| Crystal | Space group | System | Functional | Result |
|---|---|---|---|---|
| Na3LiGa4S8 | Pnma | - | ML-r2SCAN meta-GGA | isotope-pure κph at room temperature, averaged over directions (BTE, r2SCAN) 1.09 W/(m K) |
| Zn2Si2As3P | C2 | calculated at 300 K | ML-r²SCAN+rVV10 | κ_lat without phonon-isotope scattering 22.2 W/(m K) |
| YEuLi2F8 | I-4 | calculated at 300 K | ML-r2SCAN meta-GGA | κ_lat without phonon-isotope scattering 3.8 W/(m K) |
| Na2B2Se7 | C2/c | - | ML-r²SCAN+rVV10 | isotope-pure κph at room temperature, averaged over directions (BTE, r2SCAN) 0.89 W/(m K) |
| VI5S8 | F-43m | calculated at 300 K | ML-r2SCAN meta-GGA | κ_lat without phonon-isotope scattering 0.51 W/(m K) |
| KSbO3 | R-3 | temperature: 300 | ML-r2SCAN meta-GGA | isotope-pure κph at room temperature, averaged over directions (BTE, r2SCAN) 6.6 W/(m K) |
| SnHgAg2S4 | I-42m | calculated at 300 K | ML-r2SCAN meta-GGA | κ_lat without phonon-isotope scattering 0.44 W/(m K) |
| In9Te4Pb3Se12 | P4/n | at 300 K | ML-r2SCAN meta-GGA | κ_lat without phonon-isotope scattering 0.48 W/(m K) |
| MnKRbS3 | P-1 | temperature: 300 | ML-r²SCAN+rVV10 | isotope-pure κph at room temperature, averaged over directions (BTE, r2SCAN) 0.71 W/(m K) |
| Sc2Ba2Te5 | Immm | calculated at 300 K | ML-r2SCAN meta-GGA | κ_lat without phonon-isotope scattering 1.02 W/(m K) |
| Mg5I3O12 | R3m | calculated at 300 K | ML-r2SCAN meta-GGA | κ_lat without phonon-isotope scattering 3.18 W/(m K) |
| MgV3HgO7 | I41/a | at 300 K | ML-r2SCAN meta-GGA | κ_lat without phonon-isotope scattering 3.21 W/(m K) |
| Ti2HfO6 | C2 | calculated at 300 K | ML-r2SCAN meta-GGA | κ_lat without phonon-isotope scattering 3.07 W/(m K) |
| Zn7CdPd4O12 | P-4m2 | temperature: 300 | ML-r2SCAN meta-GGA | isotope-pure κph at room temperature, averaged over directions (BTE, r2SCAN) 18.5 W/(m K) |
| SnMg2SiAs4 | Pmn2_1 | - | ML-r²SCAN+rVV10 | isotope-pure κph at room temperature, averaged over directions (BTE, r2SCAN) 12.5 W/(m K) |
| SnY2BaSe6 | Ima2 | temperature: 300 | ML-r²SCAN+rVV10 | isotope-pure κph at room temperature, averaged over directions (BTE, r2SCAN) 0.73 W/(m K) |
| zinc hexafluorostannate | R-3 | - | ML-r2SCAN meta-GGA | isotope-pure κph at room temperature, averaged over directions (BTE, r2SCAN) 4.9 W/(m K) |
| zinc tin phosphide | P-4m2 | calculated at 300 K | ML-r2SCAN meta-GGA | κ_lat without phonon-isotope scattering 58 W/(m K) |
| AuY3S6 | P-1 | calculated at 300 K | ML-r2SCAN meta-GGA | κ_lat without phonon-isotope scattering 3.9 W/(m K) |
| SnPuO4 | P2_12_12 | temperature: 300 | ML-r2SCAN meta-GGA | isotope-pure κph at room temperature, averaged over directions (BTE, r2SCAN) 8.3 W/(m K) |
| CsKCdGeTe4 | C2/c | temperature: 300 | ML-r2SCAN meta-GGA | isotope-pure κph at room temperature, averaged over directions (BTE, r2SCAN) 0.262 W/(m K) |
| K3LaAs2O8 | P2_1 | calculated at 300 K | ML-r2SCAN meta-GGA | κ_lat without phonon-isotope scattering 0.78 W/(m K) |
| TiAl2MnO6 | R3 | calculated at 300 K | ML-r²SCAN+U | κ_lat without phonon-isotope scattering 9.9 W/(m K) |
| ZnBe2O3 | Imm2 | at 300 K | ML-r2SCAN meta-GGA | κ_lat without phonon-isotope scattering 45 W/(m K) |